Calculated results with some random noise added

compound & space group & case & theory & remark & result \\
\hline
monoclinic HfO2 & P21/c & carbon at an oxygen site next to an extra, interstitial copper atom & approximate HSE06 & a level of C_O–Cu_i may be missing & binding energy for all-neutral constituents 4.14 eV \\
4H-SiC & P63mc & complex of the P_Si substitutional defect and the H_i defect at nearest-neighbour separation & approximate HSE06 & - & binding energy (positive if they attract) (Fermi level at mid-gap) 0.15 eV \\
alpha-Al2O3 & R-3c & Cu_i interstitial beside a Mg_Al substitution & approximate HSE06 & Mg_Al–Cu_i(+2) can rearrange into a lower defect; Mg_Al–Cu_i can rearrange into a lower defect & location of ε(+2/+1) above the valence band edge 1.54 eV \\
wurtzite AlN & P63mc & 1NN complex of the Be_Al substitutional defect with one Li atom in place of a host Al atom & approximate HSE06 & - & -2/-3 level relative to the VBM 3.09 eV \\